Estimated by a model fitted to DFT

Within ML-predicted r2SCAN+rVV10, hexagonal magnesium(0001) on a tetragonal Cr5B3(001) substrate is found to have a work of interfacial separation of 2.9 J/m².
cubic SrN2O6(110) on an orthorhombic germanium selenide (001) substrate was studied in ML-predicted r2SCAN+rVV10, where its work of interfacial separation equals 0.2 J/m².
cubic LaMg(100) on a cubic Sr3SnO(100) substrate was studied in ML-predicted r2SCAN+rVV10, where its work of interfacial separation equals 1.3 J/m².
Mo(110) on KTaO3(110) (cubic perovskite structure) was studied in ML-predicted r2SCAN+rVV10 (remark: this method failed a lab check: a work of adhesion's change between two substrates), where its work of separation (WoS) equals 1.6 J/m².